Surrogate-model predictions

{"formula": "α-Al2O3", "case": "Sn-on-Al substitution in the first coordination shell of one Cr atom in an interstitial position", "xc": "ML-predicted HSE06", "remark": "shallow levels aren't counted", "thermodynamic +2/+1 level above the valence band [eV]": 4.38}
{"formula": "beta-Ga2O3", "sg": "C2/m", "case": "Be_Ga-W_Ga pair", "xc": "ML-estimated HSE06", "remark": "shallow levels aren't counted", "transition level above valence band (0/-1) [eV]": 3.97}
{"formula": "quartz-type GeO2", "case": "nearest-neighbour pair of one Nb atom in place of a host Ge atom and an extra Ni atom between lattice sites", "xc": "ML-predicted HSE06", "remark": "shallow levels aren't counted", "thermodynamic charge transition level (0/-1) from the valence band [eV]": 5.4}
{"formula": "β-Si3N4", "sg": "P63/m", "case": "Se_N-V_N complex", "xc": "ML-predicted HSE06", "remark": "shallow levels aren't counted", "ε(0/-1) above the valence band maximum [eV]": 4.35}